Properties predicted by machine learning for known or invented materials.

## glassy Al-Hf-Zr-O-N (cation ratio Al:Hf:Zr = 55:25:20, N/(N+O) = 0.38)
ML-DFT (r2SCAN) results
remark: a learned potential made the glass
static dielectric constant: 16

## amorphous Te47Si32Ti15Ba6 oxide
ML-DFT (r2SCAN) results
remark: a learned potential made the glass
static dielectric constant: 14

## glassy La0.62Si0.21Sc0.17Ox
ML-DFT (r2SCAN) results
remark: a learned potential made the glass
static dielectric constant: 20

## amorphous Y52Hf30N18 oxide
ML-DFT (r2SCAN) results
remark: a learned potential made the glass
static dielectric constant: 19

## amorphous B46H27N16Al11 at 2.038 g/cm³
ML-DFT (r2SCAN) results
remark: a learned potential made the glass
static dielectric constant: 9

## amorphous Ta70Hf27Mo3 oxide
ML-DFT (r2SCAN) results
remark: a learned potential made the glass
static dielectric constant: 18

## glassy Li0.39Te0.35Y0.26Ox
ML-DFT (r2SCAN) results
remark: a learned potential made the glass
static dielectric constant: 15

## amorphous Te58Zr26La16 oxide
ML-DFT (r2SCAN) results
remark: a learned potential made the glass
static dielectric constant: 19